Machine-learning estimates, not calculations

crystal, symmetry, case, method, result
SnO2, P42/mnm, "migration of interstitial Fe, rutile, charge +2", ML-predicted HSE06, migration barrier 0.71 eV
ZnO, -, "interstitial vanadium diffusion, q=+4", ML-predicted DFT-HSE06, migration barrier 1.45 eV
SrTiO3, -, "Cu on interstitial sites, q = +3, tetragonal", estimated HSE06, long-range migration barrier 1.83 eV
wurtzite GaN, -, mobile interstitial Cu [+2], ML-estimated HSE06, migration barrier 0.94 eV
BN, F-43m, "Be migration by the vacancy mechanism, zinc-blende, on B's site, paired with a vacancy of B, charge -4", surrogate HSE06, energy barrier for diffusion (excluding formation) 3 eV
Y2O3, Ia-3, "Ar_int in charge state 0, bixbyite", estimated r2SCAN, hopping barrier for long-range diffusion 1.26 eV
Sc2O3, Ia-3, "diffusing Br interstitials, q = +1, bixbyite", surrogate r2SCAN, diffusion barrier 1.53 eV
AlAs, -, "0 state of diffusing He interstitials, zinc-blende", surrogate r2SCAN, energy barrier for diffusion (excluding formation) 0.86 eV
Cu2O, Pn-3m, "S on interstitial sites in charge state 0, cuprite", estimated HSE06, kinetic barrier to long-range diffusion 0.6 eV
bulk 2H-WS2, -, "F on interstitial sites, q = +1", ML-predicted r2SCAN, migration barrier 1 eV
MoS2, -, "W interstitial with charge +1, bulk 2H", ML-estimated r2SCAN, diffusion barrier 1.29 eV
CdTe, -, "+1 state of Au(i), zinc-blende", estimated HSE06, hopping barrier for long-range diffusion 0.53 eV